Estimated by a model fitted to DFT

## rhombohedral FOY in R3̄m, Snᵢ diffusion, rhombohedral, q = 0
estimated r2SCAN meta-GGA results
migration barrier: 1.36 eV

## monoclinic GaInO₄Zn in P2/m, Na–Na defect pair (Na_{Ga}–Naᵢ), an ordered alloy
surrogate HSE06 hybrid DFT results
remark: shallow levels aren't counted
(0/−) thermodynamic transition level above the valence band edge: 0.65 eV

## wurtzite BeO, N–H defect pair (N_{O}–Hᵢ)
estimated HSE06 hybrid DFT results
binding energy (neutral pair from neutral constituents, isolated defects minus complex): 6.54 eV

## h-BN, Sc–Si defect pair (Sc_{B}–Si_{B})
surrogate HSE06 hybrid DFT results
binding energy (Sc_{B}⁰ + Si_{B}⁰ ⇌ (Sc_{B}-Si_{B})⁰, isolated defects minus complex): 0.6 eV

## trigonal GeO₂ in P3₁21, Agᵢ diffusion, α-quartz, q = 0
estimated r2SCAN meta-GGA results
migration barrier: 0.19 eV

## bixbyite In2O3 in Ia-3, Ca on In's site next to Zn on In's site
ML-estimated HSE06 hybrid DFT results
remark: shallow levels aren't counted
(−/2−) thermodynamic transition level above the valence band edge: 1.5 eV

## diamond cubic Si in Fd-3m, Pd on Si's site next to interstitial N
estimated HSE06 hybrid DFT results
remark: shallow levels aren't counted
(0/−) thermodynamic transition level above the valence band edge: 0.75 eV

## cubic O₃Sc₂ in Ia3̄, C–Sc defect pair (C_{O}–Scᵢ)
estimated HSE06 hybrid DFT results
remark: shallow levels aren't counted
(0/−) thermodynamic transition level above the valence band edge: 5.25 eV

## wurtzite AlN, O–Li defect pair (O_{N}–Liᵢ)
surrogate HSE06 hybrid DFT results
remark: shallow levels aren't counted
(2+/0) thermodynamic transition level above the valence band edge: 4.1 eV

## monoclinic HfO₄Zr in Pc, Ga–O defect pair (Ga_{Zr}–Oᵢ), an ordered alloy
ML-estimated HSE06 hybrid DFT results
binding energy (neutral pair from neutral constituents, isolated defects minus complex): 0.81 eV

## monoclinic HfO2 in P21/c, La on Hf's site next to Te on O's site
ML-HSE06 hybrid DFT results
binding energy (La_{Hf}⁺ + Te_{O}⁶⁺ ⇌ (La_{Hf}-Te_{O})⁷⁺, isolated defects minus complex): 1.55 eV

## hexagonal La2O3 in P-3m1, Ga on La's site next to W on La's site
ML-predicted HSE06 hybrid DFT results
binding energy (Ga_{La}⁰ + W_{La}³⁺ ⇌ (Ga_{La}-W_{La})³⁺, isolated defects minus complex): 0.56 eV

## hexagonal N₄Si₃ in P6₃/m, Cᵢ diffusion, β-phase, q = 0
estimated HSE06 hybrid DFT results
migration barrier: 1.27 eV

## rutile O₂Sn in P4₂/mnm, Ba–Li defect pair (Ba_{Sn}–Li_{Sn})
ML-predicted HSE06 hybrid DFT results
binding energy (Ba_{Sn}²⁻ + Li_{Sn}²⁻ ⇌ (Ba_{Sn}-Li_{Sn})⁴⁻, isolated defects minus complex): -0.34 eV

## α-quartz O₂Si in P3₂21, K–Na defect pair (K_{Si}–Naᵢ)
ML-estimated HSE06 hybrid DFT results
remark: shallow levels aren't counted
(0/−) thermodynamic transition level above the valence band edge: 2.39 eV

## rutile TiO2 in P42/mnm, Hf on Ti's site next to Se on O's site
ML-predicted HSE06 hybrid DFT results
binding energy (Fermi energy at mid-gap, isolated defects minus complex): -0.2 eV